ML-r2SCAN predicts that cadmium gallate (CdGa2O4) in No. 9 (at 300 K) has a lattice thermal conductivity without isotope scattering of 3.9 W/(m·K).
ML-r2SCAN+rVV10 gives amorphous In35Zn26Ga26Sn13 oxide (remark: a learned potential made the glass) a formation energy of -1.79 eV/atom.
ML-HSE06 predicts that HfNBr in R-3m has a predicted bandgap energy of 2.76 eV.
ML-r2SCAN+rVV10 predicts that amorphous Sn36Mg32In32 oxide (remark: a learned potential made the glass) has a formation energy of -2.06 eV/atom.